Calculated results with some random noise added

- diamond cubic Si in Fd-3m, Te occupying one Si site and Sb occupying one Si site on neighbouring sites: approximate HSE06 ε(+2/+1) above the valence band maximum 0.38 eV
- bixbyite In2O3, C on O's site next to Ge on In's site: approximate HSE06 (remark: the host may rearrange around C_O–Ge_In(+5); C_O–Ge_In(+5) may not be converged; the host may rearrange around C_O(+4)) binding energy associated with C_O(+4) + Ge_In(+1) → C_O–Ge_In(+5) -0.41 eV
- wurtzite AlN in P63mc, Hf substituting for Al next to Zn at an Al site: approximate HSE06 CBM-referenced depth of ε(+1/0) 5.15 eV
- 4H-SiC, vanadium-for-silicon substitution neighboring an aluminum-for-silicon substitution: approximate HSE06 hybrid DFT binding energy of the complex (energy released on pairing) for (Al_Si–vanadium_Si) (q = -1) formed from Al_Si (q = -1) + vanadium_Si (q = 0) 0.42 eV
- germanium, H interstitial beside a Bi atom occupying a Ge site: approximate HSE06 binding energy when E_F lies at mid-gap 1.39 eV
- monoclinic ZrO2, Ar on interstitial sites, q = 0: approximate r2SCAN energy barrier for diffusion (excluding formation) (within the (1 0 0) plane) 2.05 eV
- NiSi in Pnma, Nb migration by the vacancy mechanism, orthorhombic, on Ni's site, paired with a vacancy of Ni: approximate r2SCAN migration energy (along [0 1 0]) 2.15 eV
- GaP in F-43m, Ca atom at an interstitial site in the +2 charge state, zinc-blende: approximate HSE06 migration barrier (in all three dimensions) 1.27 eV
- zinc-blende GaAs, Zn-on-Ga substitution as a nearest neighbour of a vacancy left by a missing Ga atom: approximate HSE06 (remark: Zn_Ga–v_Ga(0) can rearrange into a lower defect; the host may rearrange around Zn_Ga–v_Ga(0); the host may rearrange around Zn_Ga–v_Ga(-1); Zn_Ga–v_Ga can rearrange into a lower defect) 0/-1 ionization level above the VBM 0.42 eV
- BAs, S atom at an interstitial site [0], zinc-blende: approximate r2SCAN migration barrier (in all three dimensions) 0.63 eV
- β-Ga2O3, nearest-neighbour pair of substitutional Zn on the Ga site and N on the O sublattice: approximate HSE06 (remark: the host may rearrange around N_O–Zn_Ga(+4)) CBM-referenced depth of ε(+4/+3) 3.38 eV
- monoclinic HfO2, Mg atom occupying a Hf site paired with a F_i interstitial: approximate HSE06 (remark: Mg_Hf–F_i(-1) can rearrange into a lower defect; Mg_Hf–F_i can rearrange into a lower defect) ε(-1/-3) above the valence band maximum 1.97 eV
- wurtzite GaN in P63mc, C atom occupying a N site next to C at a N site: approximate HSE06 (remark: C_N–C_N(+4) may not be converged; the host may rearrange around C_N–C_N(+4)) ε(+4/+2) referenced to the valence band edge 0.57 eV
- InGaZnO4 in P2/m, N occupying one O site in the first coordination shell of the Li-on-Zn substitution, an ordered alloy: approximate HSE06 (remark: N_O(+4) may not be converged) stabilization energy of the pair in Li_Zn(-1) + N_O(+4) → Li_Zn–N_O(+3) 0.68 eV
- cubic Sc2O3 in Ia-3, N_O-Si_Sc pair: approximate HSE06 ε(+3/+2) measured down from the conduction band edge 3.62 eV
- Ni in Fm-3m, Ge migration by the vacancy mechanism, fcc, on Ni's site, paired with a vacancy of Ni: approximate r2SCAN hopping barrier for long-range diffusion (in all three dimensions) 1.74 eV
- cuprite Cu2O, N_O-N_O pair: approximate HSE06 defect-pair binding energy for N_O(-1) + N_O(0) → N_O–N_O(-1) 0.1 eV
- rhombohedral YOF, interstitially diffusing Br [-1]: approximate r2SCAN (remark: In r2SCAN a form with the displaced host atom further from the guest, or the host further rearranged, lies up to 0.3 eV below the lowest compact form) rate-limiting migration barrier (within the (0 0 1) plane) 0.81 eV
- zinc-blende AlAs in F-43m, Be at an Al site paired with O replacing an As atom: approximate HSE06 binding energy with pair and constituents neutral 2.77 eV
- quartz (SiO2) in P3221, interstitial K: approximate HSE06 (remark: the host may rearrange around K_i(-1)) ε(+1/-1) referenced to the valence band edge 6.88 eV
- β-Si3N4, substitutional P on the Si site with one B atom in place of a host Si atom as its nearest neighbour: approximate HSE06 stabilization energy of the pair in B_Si(0) + P_Si(+1) → B_Si–P_Si(+1) -0.08 eV
- HfZrO4 in Pc, substitutional Mg on the Hf site with F substituting for O as its nearest neighbour, an ordered alloy: approximate HSE06 (remark: the host may rearrange around F_O–Mg_Hf(+1); the host may rearrange around Mg_Hf(0)) fixed-charge binding energy (q = +1) 1.11 eV
- ZnO, As on interstitial sites with charge +3, wurtzite: approximate r2SCAN (remark: In r2SCAN a form with the displaced host atom further from the guest, or the host further rearranged, lies up to 0.4 eV below the lowest compact form) migration energy (within the (0 0 1) plane) 0.77 eV
- anatase TiO2, fluorine replacing an oxygen atom next to a V_Ti vacancy: approximate HSE06 (remark: the host may rearrange around F_O–v_Ti(+1); the host may rearrange around v_Ti(0)) binding energy of the +1 complex 0.51 eV
- hexagonal La2O3, Ru(i) in charge state +2: approximate r2SCAN (remark: If the spin changes on the way, to 2 unpaired electrons, the barrier in r2SCAN could be as low as 2.71 eV; If the spin changes on the way, to 2 unpaired electrons, the barrier in HSE06 could be as low as 2.69 eV) hopping barrier for long-range diffusion (within the (0 0 1) plane) 3.6 eV
- zinc-blende ZnSe, nearest-neighbour pair of Li occupying one Zn site and N substituting for Se: approximate HSE06 binding energy at E_F = the conduction band's bottom -0.6 eV
- zircon, ZrSiO4, nearest-neighbor pair of interstitial H and F replacing an O atom: approximate HSE06 position of the 0/-1 level above the VBM 5.4 eV
- diamond, one As atom in place of a host C atom adjacent to Be on the C sublattice: approximate HSE06 binding energy of the neutral pair 6.58 eV
- bulk hexagonal BN, N vacancy: approximate HSE06 (0/-1) level measured from the valence band maximum 4.13 eV
- Al2O3 in C2/m, interstitial As, q = -1, θ-phase: approximate r2SCAN long-range migration barrier (along [0 1 0]) 0.84 eV
- ZnTe in F-43m, one N atom in place of a host Te atom next to an empty Zn lattice site: approximate HSE06 (remark: N_Te–v_Zn can rearrange into a lower defect) energy of the -2/-3 transition below the conduction band bottom 0.11 eV
- GeO2 in P3121, migration of interstitial Pt, α-quartz, charge +2: approximate r2SCAN hopping barrier for long-range diffusion (along [0 0 1]) 1.1 eV